Estimates from a network trained on simulations for possibly hypothetical materials (not calculations)

Task: estimate the ML-HSE06 + SOC result for the InGaAs (In content 43.75%)/CdMgSe (Cd content 50%) interface (substrate: InP(001)) (remark: this method failed a lab check).
Answer: VBO (In$_{0.4375}$Ga$_{0.5625}$As relative to Cd$_{0.5}$Mg$_{0.5}$Se) 1.23 eV

Task: estimate the ML-HSE06 + SOC result for Ge/Hg0.3125Zn0.6875S0.875Se0.125 on In0.125Ga0.875As(001) (remark: this method failed a lab check).
Answer: VBO (Ge relative to Hg$_{0.3125}$Zn$_{0.6875}$S$_{0.875}$Se$_{0.125}$) 1.44 eV

Q: What does ML-HSE06 + SOC give for the In$_{0.3125}$Al$_{0.6875}$As$_{0.5}$P$_{0.5}$/InAlAs (In content 18.75%) interface (substrate: Al$_{0.3125}$Ga$_{0.6875}$As$_{0.75}$Sb$_{0.25}$(001)) (remark: this method failed a lab check)?
A: The VBO (In$_{0.3125}$Al$_{0.6875}$As$_{0.5}$P$_{0.5}$ relative to In$_{0.1875}$Al$_{0.8125}$As) is -0.09 eV.

Q: What does ML-HSE06 + SOC give for GaAs0.875P0.125/In0.4375Al0.375Ga0.1875As0.75Sb0.25 on InP(001) (remark: this method failed a lab check)?
A: The VBO (GaAs$_{0.875}$P$_{0.125}$ relative to In$_{0.4375}$Al$_{0.375}$Ga$_{0.1875}$As$_{0.75}$Sb$_{0.25}$) is 0.02 eV.